Surrogate-model predictions for possibly hypothetical materials (not calculations).

## YSiSe3 (P21/c), Se vacancy, in the growth that favours it most
ML-r²SCAN with HSE06 band edges results
remark: further charges may be stable
energy of defect formation with the Fermi level at the gap centre: 1.5 eV

## monolayer MoSi2N4 on Cd(10-10)
ML-r²SCAN+rVV10 results
unrelaxed W_sep: 0.3 J m-2

## Hf₆CN₃(115) slab (Pm)
ML-r²SCAN results
work function: 3.5 eV

## amorphous Ge₁₉Sb₂₀Si₇Te₅₄
ML-r²SCAN+D3 results
remark: a learned potential made the glass
formation energy: 0.0 eV per atom

## rubidium ruthenate (Rb₂RuO₄) (Ima2)
ML-r²SCANh results
ε(0): 7

## amorphous Te₀.₅₅Nb₀.₄₅O₂.₂₂₅
ML-r²SCAN+rVV10 results
remark: a learned potential made the glass
volumetric mass density: 5.0 g/cc

## CsPO3 (P-421c)
ML-r²SCAN results
predicted band gap: 5.8 eV

## CaSnO₃/CaZr₀.₇₅Ti₀.₂₅O₃, strained to SrTiO₃ (001)
an ML model of a dielectric-dependent hybrid + SOC results
remark: this method failed a lab check
valence band lineup (first layer measured from the second layer): -0.5 eV

## amorphous Ge₂₇Sb₃₂Se₂₀Te₂₁
ML-r²SCAN+rVV10 results
remark: a learned potential made the glass
modulus of elasticity in tension: 28 GPa

## NaSr2YTe4 (P2/m)
ML-HSE results
predicted band gap: 1.9 eV

## polonium tetrafluoride (PoF₄) (P2₁2₁2₁), (102) surface plane, from the bulk band edges
ML-r²SCAN+rVV10 results
E_vac − E_VBM: 8.9 eV

## Ti₈CN₄(0001) slab (R3̄m)
an ML model of the study of adsorption in HSE06 (starting from r²SCAN's structures) results
CO adsorption energy (HSE06): -3.4 eV

## Co(101̄0)–monolayer PtSe₂ interface
ML-r²SCAN+rVV10 with HSE06 band edges results
remark: this method failed a lab check
n-type Schottky barrier: 1.1 eV

## AlAs₀.₁₂₅Sb₀.₈₇₅/In₀.₆₈₇₅Al₀.₂₅Ga₀.₀₆₂₅P₀.₃₇₅Sb₀.₆₂₅, strained to GaSb (001)
ML-HSE06 + SOC results
remark: this method failed a lab check
valence band lineup (first layer measured from the second layer): -0.2 eV

## face-centered cubic Rh(111)/rhombohedral BaTiO₃(112̄0) interface
ML-r²SCAN+rVV10 results
remark: this method failed a lab check
work of separation: 1.3 J m-2

## B₅As₃S₃ (Pna2₁)
ML-r²SCAN results
Tr(κL)/3 of the isotopically pure material at room temperature (BTE, r2SCAN functional): 87 W/m·K

## NiCO₂ (I4̄2d)
ML-DD-RSH-CAM with spin-orbit coupling results
predicted band gap: 5.8 eV

## amorphous Al₀.₈₁Ti₀.₁₉O₁.₅₉₅
ML-r²SCAN results
remark: a learned potential made the glass
ε(0): 11

## amorphous Ge58Sb8Te34
ML-r²SCAN with HSE06's shift results
remark: a learned potential made the glass; this method failed a lab check
predicted Tauc band gap: 0.3 eV

## Ba0.5Pb0.5TiO3/CaSnO3 on La0.5Bi0.5ScO3(001)
an ML model of a dielectric-dependent hybrid + SOC results
remark: this method failed a lab check
conduction band lineup (second layer measured from the first layer): 0.6 eV

## GaAs0.3125Sb0.6875/Cd0.25Mg0.75S on In0.625Al0.375P(001)
ML-HSE06 + SOC results
remark: this method failed a lab check
conduction band lineup (second layer measured from the first layer): 0.0 eV

## GdMn₂O₂(PO₄) (Cc), T = 300 K
ML-r²SCAN+U results
κ_lat without phonon-isotope scattering: 2.1 W/m·K

## Ta₃In₈Pb₂ (P4/mmm)
ML-r²SCAN results
unscreened plasma frequency: 3.4 eV

## a-Hf₀.₆Ca₀.₄O₁.₆ on Si₃Ge
ML-r²SCAN with hybrid band edges results
remark: a learned potential made the glass; this method failed a lab check
electron tunneling barrier: 2.0 eV